Surrogate-model predictions

We ran ML-estimated HSE on the vanadium–vacancy pair moving on the Si sublattice in 4H-carborundum (doubly positive) and found that its migration barrier is 5.82 eV.

We ran surrogate HSE on the Fe–C complex (Fe_Hf–C_Zr) in hafnium zirconate (Pc) (compositionally ordered alloy) and found that its pair binding energy for (C_Zr–Fe_Hf)′′ formed from C_Zr× + Fe_Hf′′ (positive means attraction) is 0.55 eV.

When the W–W complex (W_Hf–W_Hf) in baddeleyite-type hafnium(IV) oxide is calculated with surrogate HSE (remark: shallow levels aren't counted), the (2-/3-) triple acceptor level below the conduction band is 0.18 eV.

We ran surrogate HSE on the Co–Al complex (Coᵢ–Al_Zn) in wurtzite zinc monoxide (P6₃mc) and found that its pair binding energy for (Al_Zn–Coᵢ)•• formed from Al_Zn• + Coᵢ• (positive means attraction) is -0.7 eV.

When the S–O complex (S_O–O_N) in disilicon dinitride oxide (Cmc2₁) is calculated with ML-estimated HSE, the pair binding energy for (O_N–S_O)′ formed from O_N′ + S_O× (positive means attraction) is 0.72 eV.

When the Li–Ti complex (Liᵢ–Ti_Mg) in rock salt magnesium monoxide is calculated with surrogate HSE (remark: shallow levels aren't counted), the (+/0) donor level above the valence band is 6.31 eV.

We ran ML-HSE on the vacancy–Ta complex (V_As–Ta_B) in cubic boron monoarsenide (F4̄3m) and found that its pair binding energy for (Ta_B–V_As)• formed from Ta_B• + V_As× (positive means attraction) is 2.82 eV.

When the Re–Ge complex (Re_Si–Ge_Si) in alpha-quartz silicon(IV) oxide (P3₂21) is calculated with ML-predicted HSE, the pair binding energy for neutral defects (positive means attraction) is 0.13 eV.

When the O–N complex (Oᵢ–Nᵢ) in 2H-tungsten(IV) sulfide (P6₃/mmc) is calculated with ML-HSE, the pair binding energy for (Nᵢ–Oᵢ)′ formed from Nᵢ′ + Oᵢ× (positive means attraction) is 0.95 eV.

We ran ML-estimated HSE on the Li–Cl complex (Liᵢ–Clᵢ) in elemental silicon-I (remark: shallow levels aren't counted) and found that its (2+/+) double donor level above the valence band is 0.67 eV.

When the N–Be complex (N_O–Be_La) in hexagonal lanthanum sesquioxide is calculated with ML-HSE, the pair binding energy for (Be_La–N_O)′′′′ formed from Be_La′′′ + N_O′ (positive means attraction) is -0.14 eV.

We ran ML-HSE on the In–Ge complex (In_Sn–Ge_Sn) in α-tin(II) oxide (P4/nmm) and found that its pair binding energy for (Ge_Sn–In_Sn)× formed from Ge_Sn× + In_Sn′ + h⁺ (positive means attraction) is 0.09 eV.

We ran ML-predicted r²SCAN on the Cr–vacancy pair moving on the Co sublattice in fluorite-type cobalt disilicide and found that its migration barrier is 2.48 eV.

We ran estimated HSE on S on O's site next to interstitial N in alpha-quartz GeO2 (P3121) (remark: shallow levels aren't counted) and found that its (2+/+) double donor level below the conduction band is 3.91 eV.

When Cd on Al's site next to Ge on Al's site in α-Al2O3 (R-3c) is calculated with ML-predicted HSE (remark: shallow levels aren't counted), the (2+/+) double donor level above the valence band is 0.12 eV.

When the O–Si complex (Oᵢ–Si_Al) in wurtzite aluminium nitride is calculated with ML-HSE, the pair binding energy for (Si_Al–Oᵢ)• formed from Si_Al• + Oᵢ× (positive means attraction) is 0.16 eV.